Calculated results with some random noise added

| formula | case | functional | +2/0 level relative to the VBM [eV] |
|---|---|---|---|
| monoclinic HfO2 | Si on Hf's site next to a vacancy of O | approximate HSE06 | 4.24 |